Learned estimates of DFT results

We ran ML-DFT-r2SCAN on Sr3Cd2WO9 in P4/mmm and found that its bulk modulus B_0 is 118 GPa. We ran ML-DFT-r2SCAN on Ba2Pd2Cu2Ga2O6SeP in Pmma and found that its bulk modulus B_0 is 102 GPa. When NbV2Ga2 in C2/m is calculated with ML-DFT-r2SCAN, the bulk modulus B_0 is 145 GPa. When Ba2PdIn2 in C2/m is calculated with ML-DFT-r2SCAN, the bulk modulus B_0 is 30 GPa. We ran ML-DFT-r2SCAN on MnTiSe3 in C2/m and found that its bulk modulus B_0 is 48 GPa. We ran ML-DFT-r2SCAN on VZn3FeCo2Rh5 in P-6m2 and found that its bulk modulus B_0 is 201 GPa. When Dy3ErSnSb3Ir2Pd6 in P2/m is calculated with ML-DFT-r2SCAN, the bulk modulus B_0 is 127 GPa. When C14 Laves phase ZrRe2 is calculated with ML-DFT-r2SCAN, the bulk modulus B_0 is 276 GPa.